# A fitted model's guesses (not first-principles results)

- orthorhombic intermetallic Cr3Tc3Ni3Pd2 (Pca2_1): ML-r²SCAN estimated bandgap 0.0 eV
- tetragonal lutetium iodide (LuI2) (I4/mmm): ML-rev-vdW-DF2 estimated bandgap 0.0 eV
- tetragonal (NH4)2LiCl4·2H2O (P4_2/mnm): ML-r2SCAN+rVV10 estimated bandgap 5.3 eV
- cubic yttrium titanium manganese nitride (Y8Ti4Mn12N5) (F-43m): ML-r²SCAN estimated bandgap 0.0 eV
- orthorhombic Ni3B2TeO9 (Pnnm): ML-r²SCAN estimated bandgap 2.3 eV
- monoclinic cesium silver molybdenum sulfide (CsAgMoS4) (P2): ML-r2SCAN+rVV10 estimated bandgap 1.3 eV
- orthorhombic intermetallic Mg3Ir4Sn (Pmmm): ML-r²SCAN estimated bandgap 0.0 eV
- orthorhombic intermetallic HfPd2Ni5 (Fmmm): ML-r²SCAN estimated bandgap 0.0 eV